Surrogate-model predictions

1. alpha-Al2O3 (R-3c), Be replacing an Al atom paired with a Mn atom occupying an Al site: ML-predicted HSE06 binding energy (positive if they attract) (between neutral defects) 1.82 eV
2. wurtzite ZnO, Hf_Zn-H_i complex: estimated HSE06 pair binding energy for a Fermi level at mid-gap -0.91 eV